Approximate values from a learned model for known or invented materials (not first-principles results)

- Fm-3m Rb<sub>2</sub>S(111) on I4/mmm BaO<sub>2</sub>(001): ML-r2SCAN+rVV10 interface dipole Δ -0.85 eV
- F-43m GaN(110) on I4/mmm Sr3Ti2O7(001): ML-r2SCAN+rVV10 interface dipole Δ 3.12 eV